Surrogate-model predictions

estimated HSE06 gives Fe on Ga's site next to Mo on Ga's site in β-Ga2O3 (remark: shallow levels aren't counted) a transition level above valence band (+2/+1) of 2.14 eV.
ML-estimated HSE06 gives substitutional P on the C sublattice beside Ga substituting for C in 4H-SiC (P63mc) a binding energy (attraction positive) for Ga_C(0) + P_C(+1) → Ga_C–P_C(+1) of 0.11 eV.
ML-HSE06 gives an extra F atom between lattice sites and an interstitial Cu atom side by side in monoclinic HfO2 (P21/c) a binding energy (positive if they attract) (Cu_i(+2) + F_i(0) → Cu_i–F_i(+2)) of 0.57 eV.
ML-HSE06 gives interstitial K beside a P_Si substitution in α-quartz SiO2 a complex binding energy for total charge 0 of 2.17 eV.